{"formula": "Y2Pt3Si2", "sg": "I-4", "xc": "ML-DFT (r2SCAN)", "plasma frequency [eV]": 2.16}
{"formula": "Gd3AgSiS7", "sg": "P63", "xc": "ML-DFT (r2SCAN)", "hole effective mass [m₀]": 1.51}
{"formula": "indium arsenide/Ga0.3125In0.6875P heterojunction, pseudomorphic on Ge(110)", "xc": "ML-HSE06 with spin–orbit coupling", "remark": "this method failed a lab check", "conduction-band edge of In0.6875Ga0.3125P above that of InAs [eV]": 0.62}
{"formula": "EuYSi4N7", "sg": "P63mc", "xc": "ML-DFT (r2SCAN)", "electron effective mass m* [m₀]": 0.56}
{"formula": "MoNiIr", "sg": "P21/m", "case": "(011) surface", "xc": "ML-r2SCAN+rVV10", "surface formation energy [J/m2]": 3.19}
{"formula": "Pd5W3(221)", "sg": "Cmmm", "xc": "ML-RPBE", "*OH adsorption energy ΔE from RPBE [eV]": -0.89}
{"formula": "CrMn2AsN", "sg": "I4/mcm", "xc": "ML-DFT (r2SCAN)", "ΔHf [eV atom⁻¹]": -0.46}
{"formula": "ZrNbTi4", "sg": "F-43m", "xc": "ML-DFT (r2SCAN)", "bulk modulus B [GPa]": 116}
{"formula": "CuCr2Te4", "sg": "Fd-3m", "case": "Cr and Cu on each other's sites, charge: 0", "xc": "ML-DFT (r2SCAN)", "energy required to interchange two atoms on nearby lattice sites [eV]": 1.48}
{"formula": "MgSiO3", "sg": "Pm-3m", "case": "interstitial silicon (Si_i)", "xc": "ML-r2SCAN with HSE06 band edges", "remark": "further charges may be stable", "(+1/0) donor level above the valence band [eV]": 5.04}
{"formula": "BaMg2Ti2O7(132)", "sg": "Imm2", "case": "from the bulk band edges", "xc": "ML-r2SCAN+U", "ionization potential (IP) [eV]": 5.70}
{"formula": "ScB12 on Si(111)", "xc": "ML-DFT (r2SCAN)", "interfacial energy [J/m2]": 1.32}